Estimates, from a fitted model

For each compound: ML-estimated Young's modulus [GPa]; ML-estimated Debye temperature [K]; ML-estimated rigidity modulus [gigapascals]
Al6Os = 168, 440, 67
Y0.92Nd0.08B5.9 = 204, 690, 82
Ta2AlN = 282, 380, 112
Ta0.1Fe0.9 = 221, 410, 85
Ti0.49Nb0.51C = 503, 840, 209
MnTiSb = 128, 320, 50.0
Eu0.81Nd0.19FeAs2 = 97, 260, 40.1
PPt5 = 135, 200, 48.9